Properties predicted by machine learning for possibly hypothetical materials (not calculations):

Formula; Space group; Case; Method; Remark; Result
Ca2MnNpO6; R-3; -; ML-HSE06 hybrid DFT; -; predicted VBM–CBM gap 1.97 eV
MnCuGe; Pnma; neutral Ge-site vacancy, Ge-rich; ML-r2SCAN meta-GGA; -; ΔE_f 1.30 eV
non-crystalline BaO-Ta2O5 (molar ratio 91.3:8.7); -; -; ML-r2SCAN+rVV10; a learned potential made the glass; density ρ 5.89 g/cm^3
Ti8Mo2N3; R-3m; (01-12)-oriented surface; ML-r2SCAN meta-GGA; -; γ_surf 2.19 J/m^2